Estimates, from a fitted model

Each compound, then its ML-estimated thermal conductivity κ [W m⁻¹ K⁻¹]
SiPb$_{4}$SeO$_{7}$Br$_{2}$ | 0.68
Ca1.004Mg0.982Fe0.0055Co0.0055Mn0.003C2O6 | 5.6
manganese copper selenide (Mn$_{2}$CuSe$_{3}$) | 2.68
Bi2KRh2 | 11.6
lithium lanthanum silicide (LiLaSi$_{2}$) | 8.8
InRe$_{4}$Al$_{2}$ intermetallic | 16.8
ZnSe$_{0.5}$Te$_{0.5}$ | 6.9
BaSe$_{2}$O$_{7}$ | 1.56
BBrO | 4.61
MnFPbBiS$_{3}$ | 0.77
terbium strontium ruthenium oxide (TbSr$_{3}$Ru$_{2}$O$_{9}$) | 1.98
PCl5 | 1.23
erbium iron antimonide (ErFeSb) | 3.71
Al2Ni3Se2 | 10.3
HfBe2Bi2 | 15.0
HfGeSe$_{4}$ (I4$_{1}$/amd) | 1.33